At the ML-PBE0 level, ScGa3O6 (space group Pna2_1, No. 33) shows a static dielectric constant of 17. At the ML-DFT (r2SCAN) level, Li3In3Ge2 (space group P6_3/mcm, No. 193) shows a bulk modulus of 41 GPa. At the ML-r2SCAN with HSE06 band edges level, Sn(Cu) in LaCuS2 (space group P2_1/c, No. 14) (at the allowed chemical potentials that minimize its formation energy) (remark: further charges may be stable) shows a formation energy with the Fermi level at midgap of 1.8 eV. At the ML-DFT-PBEsol level, Ti3CuS (space group Cmcm) shows a room-temperature resistivity of 83 μΩ·cm. According to an ML model of the study of a defect (r2SCAN, against HSE06's band edges), Al(Cd) in CdZnSi2As4 (space group I-4, No. 82) (remark: further charges may be stable) has an E_f(defect) at EF = (EV + EC)/2 for the most favorable chemical potentials of 0.3 eV. At the ML-r2SCAN+rVV10 level, a-Bi-Nb-O (cation ratio Bi:Nb = 90:10) (remark: a learned potential made the glass) shows an energy of formation ΔEf of -1.5 eV/atom. According to ML-DFT-PBEsol, SLaNi (space group Pnma) has a shear modulus G of 40 GPa. At the ML-DFT (r2SCAN) level, a neutral N vacancy in PbCeN2 (space group R-3m) (N-rich) shows a formation energy E_f of 1.1 eV. According to ML-hybrid DFT (HSE06), Rb3Zn2H7 (space group P2/m, No. 10) has an optical permittivity ε_opt of 2.8. At the ML-r2SCAN+rVV10 with HSE06 band edges level, monolayer GeS on Au(111) (remark: this method failed a lab check) shows an n-type barrier height of 1.3 eV. At the ML-DFT (r2SCAN) level, a Zr5ZnAs3(10-10) slab (space group P6_3/mcm, No. 193) shows a WF of 4.0 eV. According to ML-DFT (r2SCAN), a dilute Y solute in Rh (space group Fm-3m) has a heat of solution with respect to the pure elemental solute of -1.1 eV. According to ML-DFT (r2SCAN), v(O)⁰ in SrSbO3 (space group Pm-3m, No. 221) (O-rich chemical potentials) has a formation energy E_f of 2.3 eV. According to ML-r2SCAN+rVV10, a film of cubic CoGa(110) on tetragonal W2B(101) (remark: this method failed a lab check) has a work of separation of 4.3 J/m². According to ML-DFT (r2SCAN), amorphous Co61B24Ga8Cr7 (remark: a learned potential made the glass; the modulus is about 15% above a fully relaxed glass's) has a modulus of elasticity of 177 GPa. At the ML-r2SCAN with HSE06 band edges level, O(S) in CuAlS2 (space group I-42d, No. 122) (at the allowed chemical potentials that minimize its formation energy) (remark: further charges may be stable) shows a formation energy with the Fermi level at midgap of 1.3 eV.